ML-r2SCAN+rVV10 gives monoclinic Te3Pd4Sb4 in No. 12 an interband ε2 (2 eV) of 19.7.

ML-r2SCAN+rVV10 predicts that monoclinic CaCl2 in No. 12 (at 300 K) has a four phonon percent of heat carrying phonons scattering of 16.2.